Neural-network predictions (not simulated directly):

[ML-HSE06 on a learned potential's paths] Dy4ZnHgGe8O24 (P21), Zn migration by the vacancy mechanism, charge: 2, path: the easiest: diffusion energy barrier = 1.90 eV
[ML-r2SCAN+rVV10 on a learned potential's paths] Cs3Bi3Au3Se (Fm-3m), Se vacancy hopping, ion charge: -2, path: the easiest: diffusion energy barrier = 1.68 eV
[ML-HSE06 on a learned potential's paths] LiHgSI (Pmma), interstitial Li (Li_i) diffusion, ion charge: 1, path: the easiest: diffusion energy barrier = 0.18 eV
[ML-HSE06 on a learned potential's paths] Ca4Nb2O9 (P63/m), Ca migration by the vacancy mechanism, charge: 2, path: the easiest: diffusion energy barrier = 0.88 eV
[ML-r2SCAN on a learned potential's paths] CrFeIr2 (Pmmm), Fe migration by the vacancy mechanism, path: the easiest: diffusion energy barrier = 1.63 eV
[ML-r2SCAN on a learned potential's paths] Y2BiSe (P63/mmc), interstitial Se (Se_i) diffusion, path: the easiest: diffusion energy barrier = 0.86 eV
[ML-r2SCAN on a learned potential's paths] YO (Fm-3m), O migration by the interstitial mechanism, path: the easiest: diffusion energy barrier = 1.10 eV
[ML-r2SCAN on a learned potential's paths] BiAlO3 (Pnma), O vacancy hopping, ion charge: -2, path: the easiest: diffusion energy barrier = 0.62 eV
[ML-r2SCAN on a learned potential's paths] calcium thorium phosphate (Pc), interstitial Ca (Ca_i) diffusion, ion charge: 2, path: the easiest: diffusion energy barrier = 0.98 eV
[ML-r2SCAN+rVV10 on a learned potential's paths] ordered Ge0.5Si0.5Se2 (P21/c), Se vacancy hopping, ion charge: -2, path: the easiest: diffusion energy barrier = 0.90 eV
[ML-r2SCAN on a learned potential's paths] BiInTe (P21/m), Bi migration by the interstitial mechanism, charge: 1, path: the easiest: diffusion energy barrier = 0.44 eV
[ML-HSE06 on a learned potential's paths] indium(III) arsenate (C2/m), In vacancy hopping, ion charge: 3, path: the easiest: diffusion energy barrier = 1.54 eV
[ML-r2SCAN on a learned potential's paths] Ba4Nb14O23 (Cmmm), O migration by the vacancy mechanism, path: the easiest: diffusion energy barrier = 1.26 eV
[ML-HSE06 on a learned potential's paths] tetragonal Ba2CoSi2O7, Ba vacancy hopping, ion charge: 2, path: the easiest: diffusion energy barrier = 1.12 eV
[ML-HSE06 on a learned potential's paths] La2Ti2O7 (Fd-3m), La migration by the vacancy mechanism, charge: 3, path: the easiest: diffusion energy barrier = 2.30 eV
[ML-HSE06 on a learned potential's paths] ordered Hg0.5Cd0.5P2 (Pc), interstitial Hg (Hg_i) diffusion, ion charge: 2, path: the easiest: diffusion energy barrier = 0.41 eV